Formula  Symmetry  Case  Method  IP [eV]
Ac3LiSiO7  P6_3  (11-20) facet  ML-r2SCAN  4.04
PuSiS4  P21/c  (100) surface  ML-PBEsol  6.16
CaF2  Pbcn  (101) facet  ML-r²SCAN+rVV10  8.24
ZnTiN2  I-42d  (110) surface  ML-r2SCAN  4.65
Cd2GeO4  R-3  (11-20) facet  ML-r²SCAN+rVV10  6.84
SnTiO4  I-4  (211) facet  ML-r2SCAN  7.76
Ge2SeS2  Cc  (010) facet  ML-r²SCAN+rVV10  5.85